Machine-learning estimates, not calculations

Crystal; Symmetry; Case; Method; Remark; Result
ordered Hf0.5Zr0.5O2; Pc; O vacancy next to a W-for-Hf substitution, long-range-ordered alloy; ML-predicted HSE; shallow levels aren't counted; donor level (+/0) above E_v 3.78 eV
2H-AlN; -; interstitial Ni next to a Fe-for-Al substitution; ML-predicted HSE; shallow levels aren't counted; acceptor level (0/−) above E_v 3.43 eV
β-Si3N4; -; interstitial H next to a Ta-for-Si substitution; ML-estimated HSE; shallow levels aren't counted; transition level (2+/0) above E_v 2.11 eV
alpha-quartz GeO2; P3121; Br on O's site next to interstitial Mn; ML-HSE; shallow levels aren't counted; double donor level (2+/+) above E_v 3.37 eV
h-BN; P6_3/mmc; Cl-for-N substitution next to an As-for-B substitution; ML-estimated HSE; shallow levels aren't counted; acceptor level (0/−) above E_v 4.49 eV
wurtzite GaN; -; Y-for-Ga substitution next to a Cd-for-Ga substitution; estimated HSE; shallow levels aren't counted; donor level (+/0) above E_v 0.01 eV
Si-I; -; N substitutional next to an Ag substitutional; ML-estimated HSE; shallow levels aren't counted; acceptor level (0/−) above E_v 0.68 eV
α-Al2O3; R-3c; Zr-for-Al substitution next to a Na-for-Al substitution; ML-predicted HSE; shallow levels aren't counted; double donor level (2+/+) above E_v 0.2 eV
4H-SiC; -; Zn-for-C substitution next to a S-for-C substitution; estimated HSE; shallow levels aren't counted; donor level (+/0) above E_v 1.03 eV
HfO2; Pca21; P on Hf's site next to interstitial F; ML-estimated HSE; shallow levels aren't counted; double donor level (2+/+) above E_v 0.6 eV
2H-MoS2; P63/mmc; Be on Mo's site next to W on Mo's site; ML-HSE; shallow levels aren't counted; acceptor level (0/−) above E_v 0.25 eV
α-Ge; -; Si substitutional next to a Na substitutional; ML-estimated HSE; shallow levels aren't counted; donor level (+/0) above E_v 0.02 eV
2H-WSe2; P63/mmc; Br on Se's site next to interstitial H; ML-predicted HSE; shallow levels aren't counted; double donor level (2+/+) above E_v 0.83 eV
InGaZnO4; P2/m; interstitial F next to an As-for-O substitution, long-range-ordered alloy; ML-estimated HSE; shallow levels aren't counted; transition level (5+/4+) above E_v 0.15 eV
bixbyite In2O3; Ia-3; Si-for-In substitution next to a Mo-for-In substitution; ML-predicted HSE; shallow levels aren't counted; triple donor level (3+/2+) above E_v 2.28 eV
rutile TiO2; -; Re-for-Ti substitution next to a Ga-for-Ti substitution; surrogate HSE; shallow levels aren't counted; acceptor level (0/−) above E_v 2.94 eV
cubic Y2O3; Ia-3; Sb-for-Y substitution next to a Ca-for-Y substitution; surrogate HSE; shallow levels aren't counted; transition level (−/3−) above E_v 5.01 eV
ZB GaAs; -; interstitial Ni next to interstitial H; ML-HSE; shallow levels aren't counted; transition level (+/−) above E_v 0.82 eV
hafnon (HfSiO4); -; Ta-for-Si substitution next to a Si-on-Hf antisite; surrogate HSE; shallow levels aren't counted; double donor level (2+/+) above E_v 0.33 eV
zincblende InP; -; Cl-for-P substitution next to a Cl-for-P substitution; ML-predicted HSE; shallow levels aren't counted; double donor level (2+/+) above E_v 1.16 eV
alpha-quartz SiO2; P3_221; Sc-for-Si substitution next to an As-for-Si substitution; surrogate HSE; shallow levels aren't counted; donor level (+/0) above E_v 0.56 eV
hexagonal La2O3; -; Te-for-O substitution next to a F-for-O substitution; estimated HSE; shallow levels aren't counted; transition level (−/3−) above E_v 5.25 eV
MgO; Fm-3m; interstitial Mn next to a Nb-for-Mg substitution; estimated HSE; shallow levels aren't counted; transition level (4+/3+) above E_v 2.2 eV
wurtzite BeO; P63mc; C on O's site next to interstitial Ni; ML-HSE; shallow levels aren't counted; transition level (5+/4+) above E_v 0.27 eV
cubic Sc2O3; -; P-for-O substitution next to an In-for-Sc substitution; surrogate HSE; shallow levels aren't counted; transition level (3+/+) above E_v 2.46 eV